{"formula": "Ti3Mn4Al2As4N3", "sg": "Pnma", "case": "(001) surface", "xc": "ML-r2SCAN", "adsorption energy of Cl by r2SCAN [eV]": -1.43}
{"formula": "AgBi3", "sg": "Pm", "case": "(102) surface", "xc": "an ML model of the study of adsorption in HSE06+D4 (starting from r2SCAN's structures)", "adsorption energy of H by HSE06+D4 [eV]": 0.38}
{"formula": "NiCo2", "sg": "R3", "case": "(0001) surface", "xc": "an ML model of the study of adsorption in HSE06 (starting from r2SCAN's structures)", "adsorption energy of CO by HSE06 [eV]": -1.70}
{"formula": "Er2Zr2Al3", "sg": "C2/m", "case": "(31-1) surface", "xc": "ML-RPBE", "adsorption energy of N by RPBE [eV]": -2.40}
{"formula": "Ba4GeO3", "sg": "P2_1/m", "case": "(101) surface", "xc": "ML-r2SCAN", "adsorption energy of CH3 by r2SCAN [eV]": 0.25}
{"formula": "Cr2Pd9Sn", "sg": "P4/mmm", "case": "(101) surface", "xc": "ML-RPBE", "adsorption energy of H by RPBE [eV]": -0.41}
{"formula": "Tm2VCu3Te4S3", "sg": "P-43m", "case": "(100) surface", "xc": "ML-r2SCAN", "adsorption energy of O by r2SCAN [eV]": 0.38}
{"formula": "Zr5Sn3S", "sg": "P6_3/mcm", "case": "(11-22) surface", "xc": "ML-RPBE", "adsorption energy of OH by RPBE [eV]": -1.97}